ML-DD-RSH-CAM gives vanadium at the Bi position in Bi$_{2}$Te$_{2}$S [#166] (remark: further charges may be stable) an acceptor level (0/-1) above E$_{v}$ of 0.46 eV.
ML-r2SCAN+rVV10 with HSE06 band edges gives N at the Te position (NTe) in GeSb$_{2}$Te$_{4}$ [#160] (remark: further charges may be stable) an acceptor level (0/-1) above E$_{v}$ of 0.00 eV.
ML-r2SCAN+rVV10 with HSE06 band edges predicts that a Be antisite on the Te site (BeTe) in MgBeTe$_{2}$ [#122] (remark: further charges may be stable) has an acceptor level (0/-1) above E$_{v}$ of 1.97 eV.
ML-r2SCAN with HSE06 band edges gives Al on Ge's site in Ge(SeO3)2 [Pa-3] (remark: further charges may be stable) an acceptor level (0/-1) above E$_{v}$ of 1.25 eV.
ML-r2SCAN with HSE06 band edges gives the Se vacancy (VSe) in Rh$_{2}$Ge$_{3}$Se$_{3}$ [#148] (remark: further charges may be stable) an acceptor level (0/-1) above E$_{v}$ of 0.57 eV.
ML-r2SCAN with HSE06 band edges gives Si on N's site in Mg2SbN3 [Cmc21] (remark: further charges may be stable) an acceptor level (0/-1) above E$_{v}$ of 2.23 eV.
ML-DFT-HSE06 gives P on Al's site in InAl2P3 [Cc] (remark: further charges may be stable) an acceptor level (0/-1) above E$_{v}$ of 2.18 eV.
ML-DFT-HSE06 gives N at the S position (NS) in CuAlGeS$_{4}$ [#82] (remark: further charges may be stable) an acceptor level (0/-1) above E$_{v}$ of 1.15 eV.
ML-r2SCAN with HSE06 band edges predicts that Cl on S's site in Ag3SbS4 [Pmn21] (remark: further charges may be stable) has an acceptor level (0/-1) above E$_{v}$ of 0.86 eV.
ML-r2SCAN with HSE06 band edges gives Nb at the W position (NbW) in BaWO$_{4}$ [#88] (remark: further charges may be stable) an acceptor level (0/-1) above E$_{v}$ of 1.78 eV.
ML-r2SCAN+rVV10 with HSE06 band edges gives Cr at the Ca position (CrCa) in Er$_{2}$CaSe$_{4}$ [#227] (remark: further charges may be stable; 4f levels left out) an acceptor level (0/-1) above E$_{v}$ of 2.07 eV.
ML-r2SCAN+rVV10 with HSE06 band edges gives Hf at the In position (HfIn) in In$_{7}$AlAs$_{8}$ [#216] (remark: further charges may be stable) an acceptor level (0/-1) above E$_{v}$ of 1.09 eV.